Output of a DFT surrogate for possibly hypothetical materials (not first-principles results):

With ML-HSE06 + spin-orbit coupling, we obtain for the GaSb/InAlAs (87.5% In) interface, strained to GaSb (110) an estimated first layer's gap of 0.59 eV.

Calculations on GaSb/GaAs0.6875Sb0.3125 on AlSb(001) with ML-HSE06 + spin-orbit coupling yield an estimated first layer's gap of 0.469 eV.

Calculations on the SiGe (75% Ge)/GeSn (3.125% Sn) interface, strained to Si0.5Ge0.5 (001) with ML-HSE06 + spin-orbit coupling yield an estimated first layer's gap of 0.85 eV.

Calculations on the InAs/GaAs interface, strained to GaSb (001) with ML-HSE06 + spin-orbit coupling yield an estimated first layer's gap of 0.262 eV.

Calculations on the Al0.0625Ga0.9375P0.5Sb0.5/Cd0.125Mg0.875S0.3125Se0.6875 interface, strained to GaAs (001) with ML-HSE06 + spin-orbit coupling yield an estimated first layer's gap of 1.28 eV.

With ML-HSE06 + spin-orbit coupling, we obtain for In0.375Ga0.625As/In0.9375Ga0.0625As0.3125P0.6875 on InP(110) an estimated first layer's gap of 0.56 eV.

With ML-HSE06 + spin-orbit coupling, we obtain for In0.5Ga0.5P/In0.0625Al0.9375As0.375P0.625 on GaP(001) an estimated first layer's gap of 1.81 eV.

With ML-HSE06 + spin-orbit coupling, we obtain for the In0.25Ga0.75As0.1875Sb0.8125/ZnTe interface, strained to InP (001) an estimated first layer's gap of 0.407 eV.

With ML-HSE06 + spin-orbit coupling, we obtain for the In0.0625Al0.125Ga0.8125As/Al0.5Ga0.5As0.75P0.25 interface, strained to AlSb (001) an estimated first layer's gap of 0.257 eV.

With ML-HSE06 + spin-orbit coupling, we obtain for the In0.75Ga0.25As0.5P0.5/HgCdS (37.5% Hg) interface, strained to GaAs (001) an estimated first layer's gap of 1.04 eV.

Calculations on the InGaSb (25% In)/GaSb interface, strained to GaSb (110) with ML-HSE06 + spin-orbit coupling yield an estimated first layer's gap of 0.416 eV.

Calculations on the HgCdS (68.75% Hg)/InP interface, strained to InP (001) with ML-HSE06 + spin-orbit coupling yield an estimated first layer's gap of 0.78 eV.

Calculations on Al0.3125Ga0.6875As/In0.375Al0.625P on GaAs(001) with ML-HSE06 + spin-orbit coupling yield an estimated first layer's gap of 1.72 eV.

Calculations on the InAlP (68.75% In)/HgMgS (31.25% Hg) interface, strained to InP (001) with ML-HSE06 + spin-orbit coupling yield an estimated first layer's gap of 1.88 eV.

With ML-HSE06 + spin-orbit coupling, we obtain for the Zn0.0625Cd0.9375S0.75Se0.25/In0.25Al0.75As0.375P0.625 interface, strained to GaAs (110) an estimated first layer's gap of 1.83 eV.

With ML-HSE06 + spin-orbit coupling, we obtain for the GeSn (3.125% Sn)/SiGe (31.25% Ge) interface, strained to Si0.75Ge0.25 (001) an estimated first layer's gap of 0.459 eV.

With ML-HSE06 + spin-orbit coupling, we obtain for In0.25Ga0.75As/In0.0625Al0.9375As on Ge(110) an estimated first layer's gap of 0.98 eV.

Calculations on the GaAsP (75% P)/InGaP (25% In) interface, strained to Al0.5Ga0.5As (001) with ML-HSE06 + spin-orbit coupling yield an estimated first layer's gap of 1.60 eV.

Calculations on In0.1875Ga0.8125N/Al0.6875Ga0.3125N on In0.125Ga0.875N(0001) with ML-HSE06 + spin-orbit coupling yield an estimated first layer's gap of 2.46 eV.

With ML-HSE06 + spin-orbit coupling, we obtain for the In0.625Ga0.375As0.6875P0.3125/InAlP (62.5% In) interface, strained to GaAs (001) an estimated first layer's gap of 0.92 eV.

With ML-HSE06 + spin-orbit coupling, we obtain for the In0.5625Ga0.4375As0.5625P0.4375/AlAsSb (62.5% Sb) interface, strained to In0.5Al0.5As (001) an estimated first layer's gap of 0.97 eV.

With ML-HSE06 + spin-orbit coupling, we obtain for the MgSeTe (18.75% Te)/InAlSb (12.5% In) interface, strained to In0.25Ga0.75As (110) an estimated first layer's gap of 2.56 eV.

With ML-HSE06 + spin-orbit coupling, we obtain for the InGaP (50% In)/In0.25Al0.75As0.25P0.75 interface, strained to GaSb (001) an estimated first layer's gap of 0.63 eV.

With ML-HSE06 + spin-orbit coupling, we obtain for the SiSn (6.25% Sn)/GeSn (3.125% Sn) interface, strained to Si0.5Ge0.5 (001) an estimated first layer's gap of 0.85 eV.